Machine-learning estimates, not calculations

crystal  case  functional  migration barrier [eV]
SiC  +1 state of substitutional Au on the Si sublattice diffusing with a Si vacancy, 3C  ML-estimated r2SCAN  4.38